Machine-learning estimates, not calculations

{"formula": "NiSi", "sg": "Pnma", "case": "Ga migration by the vacancy mechanism, orthorhombic, on Si's site, paired with a vacancy of Si", "xc": "surrogate r2SCAN", "long-range migration barrier [eV]": 1.59}
{"formula": "GaP", "sg": "F-43m", "case": "Zr migration by the interstitial mechanism, zinc-blende, charge +4", "xc": "ML-estimated r2SCAN", "hopping barrier for long-range diffusion [eV]": 2.28}
{"formula": "ZrO2", "sg": "P21/c", "case": "+1 state of Ni_int, monoclinic", "xc": "ML-estimated r2SCAN", "hopping barrier for long-range diffusion [eV]": 2.51}
{"formula": "TiO2", "sg": "P42/mnm", "case": "Si migration by the interstitial mechanism, rutile, charge 0", "xc": "ML-HSE06", "hopping barrier for long-range diffusion [eV]": 1.04}
{"formula": "ZnTe", "sg": "F-43m", "case": "+2 state of interstitially diffusing Sn, zinc-blende", "xc": "ML-predicted r2SCAN", "activation energy for migration [eV]": 1.03}
{"formula": "SiC", "sg": "P63mc", "case": "interstitial Ta diffusion, 4H, charge +2", "xc": "surrogate HSE06", "migration barrier [eV]": 2.18}
{"formula": "ZnO", "sg": "P63mc", "case": "mobile interstitial Ti [+4], wurtzite", "xc": "ML-estimated r2SCAN", "migration energy [eV]": 1.55}
{"formula": "BAs", "case": "interstitial Y atoms, q = +3, zinc-blende", "xc": "ML-estimated r2SCAN", "diffusion barrier [eV]": 2.49}
{"formula": "zinc-blende GaAs", "case": "O on the As site paired with a As vacancy, q = +2", "xc": "ML-predicted r2SCAN", "diffusion barrier [eV]": 2.43}
{"formula": "rhombohedral LaAlO3", "case": "Co atom at an interstitial site with charge +3", "xc": "ML-predicted r2SCAN", "migration barrier [eV]": 2.66}
{"formula": "Si", "sg": "Fd-3m", "case": "W_Si–V_Si complex, q = +1, diamond-cubic", "xc": "surrogate HSE06", "energy barrier for diffusion (excluding formation) [eV]": 2.25}
{"formula": "AlAs", "sg": "F-43m", "case": "Ga interstitial with charge -1, zinc-blende", "xc": "ML-predicted HSE06", "kinetic barrier to long-range diffusion [eV]": 1.07}
{"formula": "CaF2", "sg": "Fm-3m", "case": "lutetium migration by the vacancy mechanism, fluorite-type, on Ca's site, paired with a vacancy of Ca, charge -1", "xc": "ML-predicted HSE06", "migration enthalpy [eV]": 2.86}
{"formula": "C", "sg": "Fd-3m", "case": "Zn on C moving with a neighbouring V_C in charge state 0, diamond-cubic", "xc": "surrogate HSE06", "migration energy [eV]": 7.8}
{"formula": "Si3N4", "sg": "P63/m", "case": "vanadium migration by the interstitial mechanism, β-phase, charge +3", "xc": "ML-predicted r2SCAN meta-GGA", "migration barrier [eV]": 0.63}
{"formula": "SnO", "case": "interstitial Hf atoms in charge state +2, tetragonal", "xc": "surrogate r2SCAN", "activation energy for migration [eV]": 1.35}
{"formula": "TiSi2", "sg": "Fddd", "case": "vacancy-mediated Mg diffusion, C54, on Ti's site, paired with a vacancy of Ti", "xc": "ML-r2SCAN", "rate-limiting migration barrier [eV]": 4.17}
{"formula": "θ-Al2O3", "case": "vacancy-mediated Mn_Al (V_Al partner) [+1]", "xc": "ML-estimated HSE06", "kinetic barrier to long-range diffusion [eV]": 3.13}
{"formula": "Y3Al5O12", "sg": "Ia-3d", "case": "Sn migration by the interstitial mechanism, garnet, charge +4", "xc": "ML-r2SCAN", "long-range migration barrier [eV]": 1.67}
{"formula": "SnO2", "sg": "P42/mnm", "case": "+3 state of the interstitial Fe atom, rutile", "xc": "ML-predicted r2SCAN", "rate-limiting migration barrier [eV]": 0.61}
{"formula": "CdTe", "case": "diffusing F interstitials carrying total charge -1, zinc-blende", "xc": "ML-r2SCAN", "migration barrier [eV]": 0.92}
{"formula": "CoSi2", "case": "Zr_Si with a neighbouring V_Si, fluorite-type", "xc": "ML-estimated r2SCAN", "kinetic barrier to long-range diffusion [eV]": 2.13}
{"formula": "zinc-blende InP", "case": "Te_P-V_P pair [-2]", "xc": "ML-predicted r2SCAN", "long-range migration barrier [eV]": 2.73}
{"formula": "ZnS", "case": "Be on interstitial sites in the +2 charge state, zinc-blende", "xc": "ML-predicted HSE06", "migration barrier [eV]": 0.92}
{"formula": "Sc2O3", "sg": "Ia-3", "case": "migration of interstitial strontium, bixbyite, charge +2", "xc": "surrogate r2SCAN", "migration barrier [eV]": 2.04}
{"formula": "ZrSiO4", "sg": "I41/amd", "case": "Ge migration by the interstitial mechanism, zircon-type, charge 0", "xc": "estimated r2SCAN", "migration energy [eV]": 0.38}
{"formula": "BeO", "sg": "P63mc", "case": "Cl_O–V_O complex with charge +1, wurtzite", "xc": "ML-predicted r2SCAN", "rate-limiting migration barrier [eV]": 5.08}
{"formula": "Y2O3", "case": "vacancy-assisted Ni on Y sites (with V_Y) in the -2 charge state, bixbyite", "xc": "ML-predicted r2SCAN", "migration enthalpy [eV]": 2.44}
{"formula": "rhombohedral LiTaO3", "case": "vanadium interstitial migration, q = 0", "xc": "ML-DFT (r2SCAN)", "migration barrier [eV]": 1.51}
{"formula": "WS2", "case": "P interstitial, q = +1, bulk 2H", "xc": "ML-predicted r2SCAN", "migration barrier [eV]": 0.99}
{"formula": "orthorhombic YF3", "case": "N_F–V_F pair with charge -1", "xc": "ML-estimated r2SCAN", "activation energy for migration [eV]": 0.88}
{"formula": "NiSi2", "sg": "Fm-3m", "case": "H interstitial, fluorite-type", "xc": "surrogate r2SCAN", "migration energy [eV]": 0.59}